Estimates for ideal, clean interfaces

Q: What does surrogate r2SCAN+rVV10 give for P63/mmc Ti2GaC(0001) on P21/m ZrSe3(001) (remark: this method failed a lab check: work of separation)?
A: The interfacial work of separation is 3.32 J m⁻².

Task: estimate the surrogate r2SCAN+rVV10 result for a bcc W(111)/hexagonal Pt2Si3(0001) stack.
Answer: interfacial work of separation 4.32 J m⁻²

Q: What does surrogate r2SCAN+rVV10 give for a hexagonal Nb2AlC(0001)/β′-TaRu(110) stack?
A: The interfacial work of separation is 5.29 J m⁻².

Q: What does surrogate r2SCAN+rVV10 give for Fm-3m Ir2P(100) on P63/mmc Tm(10-10)?
A: The interfacial work of separation is 5.17 J m⁻².

Task: estimate the surrogate r2SCAN+rVV10 result for an orthorhombic Ag3Sn(100)/cubic Ar(100) stack (remark: this method failed a lab check: work of separation).
Answer: interfacial work of separation 0.15 J m⁻²

Task: estimate the surrogate r2SCAN+rVV10 result for a β′-TaRu(101)/cubic SiC2N4(110) stack (remark: this method failed a lab check: work of separation).
Answer: interfacial work of separation 1.16 J m⁻²

Task: estimate the surrogate r2SCAN+rVV10 result for P63mc MoN(10-10) on Im-3 IrP3(100) (remark: this method failed a lab check: work of separation).
Answer: interfacial work of separation 2.56 J m⁻²

Q: What does surrogate r2SCAN+rVV10 give for a β-YSF(10-10)/monoclinic NdS2(100) stack?
A: The interfacial work of separation is 0.75 J m⁻².

Task: estimate the surrogate r2SCAN+rVV10 result for Pa-3 CuS2(110) on P-3m1 Sc2C(0001).
Answer: interfacial work of separation 4.63 J m⁻²

Q: What does surrogate r2SCAN+rVV10 give for a cubic PdCu3(110)/cubic Na2S(110) stack (remark: this method failed a lab check: work of separation)?
A: The interfacial work of separation is 1.2 J m⁻².

Q: What does surrogate r2SCAN+rVV10 give for Ta(110) on LiF(110) (rock salt structure) (remark: this method failed a lab check: a work of adhesion's change between two substrates)?
A: The interfacial work of separation is 0.76 J m⁻².

Task: estimate the surrogate r2SCAN+rVV10 result for a tetragonal AlInP2(001) [zincblende (100)]/spinel Co3O4(100) stack.
Answer: interfacial work of separation 2.5 J m⁻²

Q: What does surrogate r2SCAN+rVV10 give for Fm-3m CdO(100) on I4/mmm Ca4Sb2O(001)?
A: The interfacial work of separation is 1.11 J m⁻².

Q: What does surrogate r2SCAN+rVV10 give for an orthorhombic CaAg(010)/tetragonal Th2N2Te(103) stack (remark: this method failed a lab check: work of separation)?
A: The interfacial work of separation is 1.07 J m⁻².

Q: What does surrogate r2SCAN+rVV10 give for a TaN(10-10) (P-6m2)/cubic ScAuSn(100) stack (remark: this method failed a lab check: work of separation)?
A: The interfacial work of separation is 1.41 J m⁻².

Q: What does surrogate r2SCAN+rVV10 give for a cubic Ti2C(111)/bcc V(100) stack?
A: The interfacial work of separation is 4.83 J m⁻².

Task: estimate the surrogate r2SCAN+rVV10 result for a cubic MgSe2(110)/monoclinic Cu2GeS3(010) stack.
Answer: interfacial work of separation 0.62 J m⁻²

Task: estimate the surrogate r2SCAN+rVV10 result for a rock-salt ThP(100)/cubic MgAl2O4(100) stack (remark: this method failed a lab check: work of separation).
Answer: interfacial work of separation 1.94 J m⁻²

Task: estimate the surrogate r2SCAN+rVV10 result for an orthorhombic Ag3Sn(001)/cubic TaC(100) stack.
Answer: interfacial work of separation 1.44 J m⁻²

Q: What does surrogate r2SCAN+rVV10 give for an orthorhombic Ru5Si3(100)/orthorhombic ScGe(010) stack?
A: The interfacial work of separation is 3.59 J m⁻².

Task: estimate the surrogate r2SCAN+rVV10 result for a cubic ScF3(100)/cubic InP(110) stack.
Answer: interfacial work of separation 0.7 J m⁻²

Task: estimate the surrogate r2SCAN+rVV10 result for a fcc Cu(111)/L12 CuAu3(111) stack.
Answer: interfacial work of separation 2.85 J m⁻²

Q: What does surrogate r2SCAN+rVV10 give for a D03 LaMg3(100)/cubic Fe3O4(100) stack?
A: The interfacial work of separation is 2.25 J m⁻².

Task: estimate the surrogate r2SCAN+rVV10 result for Pm-3m KHgF3(100) on I4/mmm Ca4As2O(001).
Answer: interfacial work of separation 2.76 J m⁻²

Q: What does surrogate r2SCAN+rVV10 give for a cubic TaIr3(100)/orthorhombic FeP2(101) stack (remark: this method failed a lab check: work of separation)?
A: The interfacial work of separation is 5.1 J m⁻².

Q: What does surrogate r2SCAN+rVV10 give for a trigonal SiO2(10-10)/rhombohedral MgPdF6(01-12) stack?
A: The interfacial work of separation is 2.24 J m⁻².

Task: estimate the surrogate r2SCAN+rVV10 result for a cubic LaMg(100)/tetragonal ZnSiAs2(100) stack (remark: this method failed a lab check: work of separation).
Answer: interfacial work of separation 2.67 J m⁻²

Q: What does surrogate r2SCAN+rVV10 give for Ga(010) on Nb2O5(110) (B-type pentoxide structure) (remark: this method failed a lab check: a work of adhesion's change between two substrates)?
A: The interfacial work of separation is 0.89 J m⁻².

Q: What does surrogate r2SCAN+rVV10 give for a cubic LiZn(110)/rock-salt ThSe(100) stack?
A: The interfacial work of separation is 1.02 J m⁻².

Task: estimate the surrogate r2SCAN+rVV10 result for an orthorhombic YCuS2(100)/tetragonal BaO2(110) stack.
Answer: interfacial work of separation 0.65 J m⁻²

Task: estimate the surrogate r2SCAN+rVV10 result for P4/mbm KAlF4(001) on Cmcm CaSO4(010).
Answer: interfacial work of separation 0.19 J m⁻²

Q: What does surrogate r2SCAN+rVV10 give for a rhombohedral SnSb2Te4(0001)/trigonal La2O3(01-11) stack?
A: The interfacial work of separation is 0.42 J m⁻².